formula, method, specific interface energy γi [J m-2]
La2Ni3/boron phosphide (001) stack, ML-DFT (r2SCAN), -0.65
V3Pt on Ge(001), ML-DFT (r2SCAN), 0.98
ScGa/gallium nitride (0001) stack, ML-DFT (r2SCAN), -0.19
WNi4/4H-SiC (000-1) stack, ML-DFT (r2SCAN), 1.30
Pd3Sn on diamond(001), ML-DFT (r2SCAN), 4.73
Au on In2AsP(001), ML-DFT (r2SCAN), 0.44
MgY/O-terminated diamond (001) stack, ML-DFT (r2SCAN), -6.65
calcium disilicide/beryllium telluride (110) stack, ML-DFT (r2SCAN), -0.69
rhodium monoarsenide/O-terminated diamond (001) stack, ML-DFT (r2SCAN), -0.78
Ag3Sb/cadmium sulfide (10-10) stack, ML-DFT (r2SCAN), 0.50
TiOs/aluminum arsenide (001) stack, ML-DFT (r2SCAN), 1.47
MgEr/indium arsenide (110) stack, ML-DFT (r2SCAN), -1.96
La5Si3/cadmium sulfide (10-10) stack, ML-DFT (r2SCAN), -2.30
LaPt5/diamond (001) stack, ML-DFT (r2SCAN), 4.23
lead/boron phosphide (110) stack, ML-DFT (r2SCAN), 1.61
InP3 on InAs(110), ML-DFT (r2SCAN), 0.79
lanthanum disilicide/gallium nitride (000-1) stack, ML-DFT (r2SCAN), 0.49
Hf2Pd/silicon (111) stack, ML-DFT (r2SCAN), 0.15
Ni2B on N-terminated diamond(110), ML-DFT (r2SCAN), 5.07
PdSn/indium phosphide (001) stack, ML-DFT (r2SCAN), 0.82
niobium carbide/zinc sulfide (001) stack, ML-DFT (r2SCAN), 0.37
niobium-germanium/Ga2AsSb (110) stack, ML-DFT (r2SCAN), 0.64
ScGa3/InGaP2 (001) stack, ML-DFT (r2SCAN), 0.14
cobalt monosilicide/aluminum arsenide (001) stack, ML-DFT (r2SCAN), 1.94
IrSn2/cadmium sulfide (10-10) stack, ML-DFT (r2SCAN), 0.85
YNi/SiGe (110) stack, ML-DFT (r2SCAN), -1.05
AgZn/In2AsP (110) stack, ML-DFT (r2SCAN), 0.64
ytterbium/c-BN (110) stack, ML-DFT (r2SCAN), 2.48
ditantalum boride/zinc selenide (001) stack, ML-DFT (r2SCAN), 1.29
chromium monoboride/gallium phosphide (001) stack, ML-DFT (r2SCAN), 2.04
tungsten disilicide/Ga2AsSb (110) stack, ML-DFT (r2SCAN), 1.79
Y3Au2/4H-SiC (0001) stack, ML-DFT (r2SCAN), 1.27